The numbers that follow are not calculations or measurements: all are machine-learned estimates of what the specified method would give. Some random noise has been added.

Q: What is the surrogate r2SCAN relaxed work of separation (cost per unit area of detaching the film, with the impurity on the more favourable face) for the Bi(0001)/monoclinic tungsten trioxide-type WO3(-101) interface with Cl at a coverage of 1.17 ML (remark: not checked against measurements)? A: about 0.2 J/m².
Turning to Ta(110) deposited over 10.0 atoms/nm² of B on B-type pentoxide-type Ta2O5(100) (remark: this method failed a lab check: a work of adhesion's change between two substrates), the surrogate r2SCAN+rVV10 separation energy per unit area (after relaxation, impurity kept on the side that minimizes the energy) amounts to 1.3 J/m².
Evaluating the relaxed work of separation (impurity left on the energetically preferred surface) for the interface between CuAu(101) and rhombohedral oxyfluoride-type YOF(0001) containing 1.3e15 H atoms per square centimetre (remark: not checked against measurements) with surrogate r2SCAN gives about 0.17 J/m².
Next is an interface holding an amount of H equivalent to 0.12 ML between Co(0001) and Y2SiO5(-111) (X2 oxyorthosilicate structure) (remark: this method failed a lab check: a work of adhesion's change between two substrates), where surrogate r2SCAN+rVV10 puts the interfacial work of separation at 1.1 J/m².
